Calculated results with some random noise added

| crystal | system | method | remark | result |
|---|---|---|---|---|
| monoclinic ZrO2 | Hf_Zr-V_O complex | approximate HSE06 | - | association energy for Hf_Zr(0) + v_O(+1) → Hf_Zr–v_O(+1) 0.3 eV |
| 4H-SiC | first-neighbour pair formed by the Si monovacancy and As substituting for Si | approximate HSE06 | As_Si–v_Si can rearrange into a lower defect | ε(-1/-2) − E_V 2.04 eV |